Formula & Space group & Case & Functional & Remark & Result \\
\hline
Mn & I-43m & dilute Fe solute & ML-r²SCAN & - & solution energy referenced to the solute's elemental chemical potential -0.2 eV \\
Gd2BiO2(001) on La2SiO5(010) & - & - & ML-r²SCAN+rVV10 & this method failed a lab check & separation work 1.2 J m-2 \\
Ba7GeH3I6F9 (01-1) & P-1, No. 2 & from the bulk band edges & ML-HSE & - & ionization potential 5.9 eV \\
CuAgSn & Imma, No. 74 & - & ML-r²SCAN+rVV10 & - & ΔHf 0.1 eV per atom \\
LiK2Sb3O9 & Pnn2, No. 34 & - & ML-r²SCAN & - & me* 0.4 m_0 \\
fcc In & - & single silver impurity atom & ML-r²SCAN & - & solution energy referenced to the solute's elemental chemical potential 0.2 eV \\
Tm2Co2Si7Sb6Pt3 & Pnma, No. 62 & - & ML-r²SCAN & - & incompressibility 123 GPa \\
non-crystalline Se41Ge40Sb19 & - & - & ML-r²SCAN+rVV10 & a learned potential made the glass & density (d) 5.1 g cm⁻³ \\
amorphous GaYO3 on monolayer MoS2 & - & - & ML-r²SCAN with hybrid band edges & a learned potential made the glass; this method failed a lab check & conduction-band edge of GaYO3 above that of MoS2 2.1 eV \\
Ni9Zr4Y3Sm8C3 & R-3m, No. 166 & - & ML-r²SCAN & - & ΔHf -0.4 eV per atom \\
GaAs(100) contacted by Ta2AlC & - & - & ML-r²SCAN with HSE06 band edges & this method failed a lab check & electron barrier height 0.4 eV \\
KTa0.25Nb0.75O3/PbSnO3 on NdGaO3(001) & - & - & an ML model of a dielectric-dependent hybrid + SOC & this method failed a lab check & valence-band edge of KTa0.25Nb0.75O3 above that of PbSnO3 -0.7 eV \\
non-crystalline SiO2-B2O3-Bi2O3-Nb2O5 (18.7 mol% B2O3, 8.7 mol% Bi2O3 and 6 mol% Nb2O5, balance SiO2) & - & - & ML-r²SCAN+rVV10 & a learned potential made the glass & energy of formation -2.7 eV per atom \\
CrCsSe & P4/nmm, No. 129 & - & ML-r²SCAN+rVV10 & - & ΔHf -0.8 eV per atom \\
Ir & Fm-3m, No. 225 & single titanium impurity atom & ML-r²SCAN & - & solution energy referenced to the solute's elemental chemical potential -2.9 eV \\
MnCO3 & R-3c, No. 167 & neutral vacancy on the O sublattice (V_O), O-rich chemical potentials & ML-r²SCAN & - & E_f 4.9 eV \\
Hf2Rh2InSb & I-42d & (101) surface, from the bulk band edges & ML-HSE & - & ionization potential 4.4 eV \\
ZnSe(001) contacted by NbAu2 & - & - & ML-r²SCAN & - & interfacial energy per unit area (γ_int) 1.1 J m-2 \\
Sr(111) on O-ended PtCoO2(01−11) (delafossite structure) & - & - & ML-r²SCAN+rVV10 & this method failed a lab check & ideal work of separation (W_sep) 3.0 J m-2 \\
AlO3Li3 (100) & P2_1/c, No. 14 & - & ML-r²SCAN+rVV10 & - & surface energy σ 0.9 J m-2 \\
64SiO$_2$-36TiO$_2$ glass (mol%) & - & - & an ML model of a learned potential & - & mass per unit volume 2.6 g cm⁻³ \\
CaSc4Ge3O13 & P63 & (10-10) surface, from the bulk band edges & ML-HSE & - & ionization potential 8.3 eV \\
V2Nb3Ca11O21 & Pmm2, No. 25 & - & ML-r²SCAN+U & - & incompressibility 131 GPa \\
amorphous SiO2/HfO2 gate stack with 75% Yb–25% Sc oxide dipole layer & - & - & ML-r²SCAN & a learned potential made the glass; this method failed a lab check; the HfO2 is largely crystalline & ΔVt -0.22 V \\
In0.1875Ga0.8125P0.5Sb0.5/GaAs0.9375P0.0625 on GaAs(001) & - & - & ML-HSE06 + SOC & this method failed a lab check & conduction-band edge of GaAs0.9375P0.0625 above that of In0.1875Ga0.8125P0.5Sb0.5 -0.2 eV \\
In2AsP(110) contacted by MgAu & - & - & ML-r²SCAN & - & interfacial energy per unit area (γ_int) 0.5 J m-2 \\
TaSr3S6 & C2/m, No. 12 & - & ML-HSE & - & predicted bandgap energy 0.0 eV \\
non-crystalline Se66N22O12 (2.598 g/cc) & - & - & ML-r²SCAN+rVV10 & a learned potential made the glass & modulus of elasticity 37 GPa \\
Mo6V (0001) & R-3m, No. 166 & - & ML-r²SCAN & - & vacuum work function 3.9 eV \\
Pt13IrSc2Mg4 & P4/mmm, No. 123 & - & ML-r²SCAN & - & unscreened plasma frequency 3.9 eV \\
AlAsSb (56.25% Sb)/In0.5Al0.25Ga0.25As interface, strained to InP (001) & - & - & ML-HSE06 + SOC & this method failed a lab check & conduction-band edge of In0.5Al0.25Ga0.25As above that of AlAs0.4375Sb0.5625 -0.7 eV \\
BeLiH3 & Cmce, No. 64 & - & ML-r²SCAN & without LO-TO splitting & highest Γ-point phonon frequency 1999 cm⁻¹ \\